Estimates from a network trained on simulations for real and hypothetical materials (not simulated directly).

MgGe2O5 (P-1), O-site N (N_O) by ML-r2SCAN with HSE06 band edges (remark: further charges may be stable) => (-1/0) acceptor level above the valence band 2.37 eV
Li2BeSiSe4 (I-4), Si vacancy (V_Si) by ML-r2SCAN with HSE06 band edges (remark: further charges may be stable) => (-1/0) acceptor level above the valence band 2.15 eV
Sc2GeO5 (Pnnm), Ge interstitial (Ge_i) by ML-r2SCAN with HSE06 band edges (remark: further charges may be stable) => (-1/0) acceptor level above the valence band 4.56 eV
Na8CdSb2O10 (P-1), O vacancy by ML-HSE06 hybrid DFT (remark: further charges may be stable) => (-1/0) acceptor level above the valence band 3.58 eV
SrYAsPo (R3m), antisite As on the Po sublattice (As_Po) by ML-r2SCAN+rVV10 with HSE06 band edges (remark: further charges may be stable) => (-1/0) acceptor level above the valence band 0.00 eV
InTaO4 (C2/c), interstitial In by ML-r2SCAN with HSE06 band edges (remark: further charges may be stable) => (-1/0) acceptor level above the valence band 4.35 eV
Cd2ZnSe3 (Imm2), Zn-site Li (Li_Zn) by ML-r2SCAN+rVV10 with HSE06 band edges (remark: further charges may be stable) => (-1/0) acceptor level above the valence band 0.04 eV
RbPdAsS4 (I4/mcm, No. 140), Sm dopant on a Pd site by ML-HSE06 hybrid DFT (remark: further charges may be stable; 4f levels left out) => (-1/0) acceptor level above the valence band 1.96 eV
GdScGa2S6 (Pnma), S vacancy (V_S) by ML-DD-RSH-CAM (remark: further charges may be stable) => (-1/0) acceptor level above the valence band 2.93 eV
Sn(BF4)2 (C2/m), Sn vacancy (V_Sn) by ML-r2SCAN with HSE06 band edges (remark: further charges may be stable) => (-1/0) acceptor level above the valence band 1.76 eV
RbSn2(VO4)3 (R-3), O-site H (H_O) by ML-r2SCAN with HSE06 band edges (remark: further charges may be stable) => (-1/0) acceptor level above the valence band 4.40 eV
RhSbSe4 (C2/m), Sb-site W (W_Sb) by ML-r2SCAN+rVV10 with HSE06 band edges (remark: further charges may be stable) => (-1/0) acceptor level above the valence band 0.88 eV
CuIn2PS2 (I-4m2), In-site Mg (Mg_In) by ML-HSE06 hybrid DFT (remark: further charges may be stable) => (-1/0) acceptor level above the valence band 0.05 eV
SiC (R3m), Si-site Al (Al_Si) by ML-DD-RSH-CAM (remark: further charges may be stable) => (-1/0) acceptor level above the valence band 0.52 eV
CuZnGaSe3 (Cm), Si on Se's site by ML-DD-RSH-CAM (remark: further charges may be stable) => (-1/0) acceptor level above the valence band 0.86 eV
LaYGa2O6 (P4/mmm), interstitial O by ML-HSE06 hybrid DFT (remark: further charges may be stable) => (-1/0) acceptor level above the valence band 2.21 eV
Mg3ZnSe4 (I-42m), N on Se's site by ML-HSE06 hybrid DFT (remark: further charges may be stable) => (-1/0) acceptor level above the valence band 0.64 eV
CaAg2O4 (Pbcm), O-site N (N_O) by ML-DD-RSH-CAM (remark: further charges may be stable) => (-1/0) acceptor level above the valence band 2.71 eV
Gd2AsO2 (Cmce), Gd-site Al (Al_Gd) by ML-r2SCAN with HSE06 band edges (remark: further charges may be stable) => (-1/0) acceptor level above the valence band 0.92 eV
CsNaAl2Te2S2 (C2/c), Na vacancy (V_Na) by ML-r2SCAN+rVV10 with HSE06 band edges (remark: further charges may be stable) => (-1/0) acceptor level above the valence band 0.71 eV
Mn8TeSe7 (F-43m), N on Se's site by ML-HSE06 hybrid DFT (remark: further charges may be stable) => (-1/0) acceptor level above the valence band 0.30 eV
Be2SnSiAs4 (I-4), Sn-site Sr (Sr_Sn) by ML-HSE06 hybrid DFT (remark: further charges may be stable) => (-1/0) acceptor level above the valence band 0.14 eV
Ag3HfF7 (Cm), F-site O (O_F) by ML-r2SCAN with HSE06 band edges (remark: further charges may be stable) => (-1/0) acceptor level above the valence band 1.84 eV
Cd5TeS4 (I-4m2), Cd-site Li (Li_Cd) by ML-HSE06 hybrid DFT (remark: further charges may be stable) => (-1/0) acceptor level above the valence band 0.10 eV